ML-HSE06 hybrid DFT predicts that a F atom occupying an O lattice site in tetragonal zirconia (remark: further charges may be stable) has a (+1/0) CTL above the VBM of 5.42 eV. ML-r2SCAN with HSE06 band edges predicts that Cl on S's site in CaY2S4 (Pnma) (remark: further charges may be stable) has a (+1/0) CTL above the VBM of 2.50 eV.